Estimates for ideal, clean interfaces

monoclinic ScNbO4(11-1)/cubic K2PtCl6(100) by surrogate r2SCAN+rVV10 -> work of separation 0.4 J/m²